# Approximate values from a learned model for possibly hypothetical materials (not first-principles results)

ML-r²SCAN+rVV10 run on amorphous Ge18Sb33Te28Se21 (at.%) (remark: a learned potential made the glass) finished: density = 5.53 g/cm³
ML-r²SCAN+rVV10 run on amorphous TiO2–Al2O3 (88.9 mol% TiO2, 11.1 mol% Al2O3) (remark: a learned potential made the glass) finished: density = 3.80 g/cm³
ML-r²SCAN+rVV10 run on amorphous Hf55Sn45 oxide (remark: a learned potential made the glass) finished: density = 8.13 g/cm³
ML-r²SCAN+rVV10 run on amorphous SnO2–Ga2O3–ZnO (77.9 mol% SnO2, 16.3 mol% Ga2O3, 5.8 mol% ZnO) (remark: a learned potential made the glass) finished: density = 6.28 g/cm³
ML-r²SCAN+rVV10 run on amorphous HfO2–Ta2O5–Al2O3 (88.3 mol% HfO2, 7.8 mol% Ta2O5, 3.9 mol% Al2O3) (remark: a learned potential made the glass) finished: density = 8.99 g/cm³
ML-r²SCAN+rVV10 run on amorphous Si89La6Nb5 oxide (remark: a learned potential made the glass) finished: density = 2.59 g/cm³
ML-r²SCAN+rVV10 run on amorphous Ge25Sb13Se58S4 (at.%) (remark: a learned potential made the glass) finished: density = 4.45 g/cm³
ML-r²SCAN+rVV10 run on amorphous B2O3–Sc2O3–BaO (76.2 mol% B2O3, 14.3 mol% Sc2O3, 9.5 mol% BaO) (remark: a learned potential made the glass) finished: density = 2.56 g/cm³
ML-r²SCAN+rVV10 run on amorphous Ag6Na6B20Se68 (at.%) (remark: a learned potential made the glass) finished: density = 4.28 g/cm³
ML-r²SCAN+rVV10 run on amorphous Mo57Bi43 oxide (remark: a learned potential made the glass) finished: density = 6.58 g/cm³
ML-DFT (r2SCAN) run on amorphous Ta71Zr29 (at.%) (remark: a learned potential made the glass) finished: density = 13.01 g/cm³
ML-r²SCAN+rVV10 run on amorphous In29La12Se37S22 (at.%) (remark: a learned potential made the glass) finished: density = 5.27 g/cm³
ML-r²SCAN+rVV10 run on amorphous ZrO2–BaO–SnO2–WO3 (62 mol% ZrO2, 18 mol% BaO, 12 mol% SnO2, 8 mol% WO3) (remark: a learned potential made the glass) finished: density = 5.63 g/cm³
ML-r²SCAN+rVV10 run on amorphous La65Co24Ni11 oxide (remark: a learned potential made the glass) finished: density = 6.17 g/cm³
ML-DFT (r2SCAN) run on amorphous Si70B20Co10 (remark: a learned potential made the glass) finished: density = 4.20 g/cm³
ML-r²SCAN+rVV10 run on amorphous B0.54Mg0.46O0.53N0.49 (remark: a learned potential made the glass) finished: density = 2.48 g/cm³
ML-r²SCAN+rVV10 run on amorphous Si85Zr15 oxide (remark: a learned potential made the glass) finished: density = 2.59 g/cm³
ML-r²SCAN+rVV10 run on amorphous SnO2–In2O3–WO3–GeO2 (57.1 mol% SnO2, 24.2 mol% In2O3, 12.4 mol% WO3, 6.2 mol% GeO2) (remark: a learned potential made the glass) finished: density = 6.67 g/cm³
ML-r²SCAN+rVV10 run on amorphous Al87Co7Si6 oxynitride with 61% N (remark: a learned potential made the glass) finished: density = 3.26 g/cm³
ML-DFT (r2SCAN) run on amorphous Co72Fe17Zr6B5 (at.%) (remark: a learned potential made the glass) finished: density = 8.35 g/cm³
ML-r²SCAN+rVV10 run on amorphous In8S92 (at.%) (remark: a learned potential made the glass) finished: density = 2.39 g/cm³
ML-r²SCAN+rVV10 run on amorphous ZrO2–La2O3–Nb2O5 (75.8 mol% ZrO2, 12.4 mol% La2O3, 11.8 mol% Nb2O5) (remark: a learned potential made the glass) finished: density = 5.55 g/cm³
ML-r²SCAN+rVV10 run on amorphous SiO2–SnO2 (51 mol% SiO2, 49 mol% SnO2) (remark: a learned potential made the glass) finished: density = 4.16 g/cm³
ML-DFT (r2SCAN) run on amorphous Ca73Co14B13 (at.%) (remark: a learned potential made the glass) finished: density = 2.05 g/cm³
ML-r²SCAN+rVV10 run on amorphous As20Ge8Zn6Se66 (remark: a learned potential made the glass) finished: density = 4.36 g/cm³
ML-r²SCAN+rVV10 run on amorphous Nb51Si30Se19 (at.%) (remark: a learned potential made the glass) finished: density = 6.42 g/cm³
ML-r²SCAN+rVV10 run on amorphous In2O3–ZnO–SnO2–Al2O3 (44.4 mol% In2O3, 27.1 mol% ZnO, 22.6 mol% SnO2, 6 mol% Al2O3) (remark: a learned potential made the glass) finished: density = 6.43 g/cm³
ML-r²SCAN+rVV10 run on amorphous SiO2–TiO2–BaO–B2O3 (62.8 mol% SiO2, 17 mol% TiO2, 13.8 mol% BaO, 6.4 mol% B2O3) (remark: a learned potential made the glass) finished: density = 2.91 g/cm³
ML-r²SCAN+rVV10 run on amorphous La2O3–B2O3–CaO (50.5 mol% La2O3, 36.4 mol% B2O3, 13.1 mol% CaO) (remark: a learned potential made the glass) finished: density = 5.05 g/cm³
ML-r²SCAN+rVV10 run on amorphous Si69Zr21Y10 oxynitride with 64% N (remark: a learned potential made the glass) finished: density = 3.78 g/cm³
ML-r²SCAN+rVV10 run on amorphous In20W13Te67 (at.%) (remark: a learned potential made the glass) finished: density = 6.21 g/cm³
ML-DFT (r2SCAN) run on amorphous Al77B19Fe4 (remark: a learned potential made the glass) finished: density = 3.40 g/cm³